Ru2Sr2Ge2C in P-1 was studied in ML-r2SCAN meta-GGA, where its volume equals 20.6 Å³/atom.

Th2InIr in P63/mmc was studied in ML-r2SCAN meta-GGA, where its Poisson ratio equals 0.349.

Within ML-r2SCAN+rVV10, Pb2Sr2Rb2I5Cl5 in C2/c is found to have a vibrational free energy (1000 K) of -571 meV/atom.

Within ML-r2SCAN+rVV10, B3SnN in P63/mmc is found to have an elastic constant (C13) of 10 GPa.

Within ML-r2SCAN meta-GGA, Ca2Zn2Ge3 in Cmcm is found to have a permittivity at 633 nm (ε1) of 10.7.

Mn2Sb3S5I3 in P-1 was studied in ML-r2SCAN+U+rVV10, where its electron density of states mass equals 1.89 m_e.

Within ML-r2SCAN+rVV10, CsAgIn2Br8 in P-3 is found to have a distance to the next valence band of 0.002 eV.

Within ML-r2SCAN meta-GGA, PtCu24AlLa2Sr2 in P1 is found to have a lowest plasma frequency of 2.84 eV.

Within ML-r2SCAN+U, Er3Fe2O8 in Cmc21 is found to have a distance to the next valence band of its spin of 0.020 eV.

Within ML-r2SCAN+rVV10, Ag3TaSe4 in P-43m (at 300 K) is found to have a heat capacity weighted anharmonic linewidth percent of frequency of 3.78.

Within ML-r2SCAN+U, Ru5Be5S14 in Pba2 is found to have a Young's modulus of 175 GPa.

CeMnO4 in I41/amd (at 300 K) was studied in ML-r2SCAN+U, where its lattice thermal conductivity equals 10.6 W/(m K).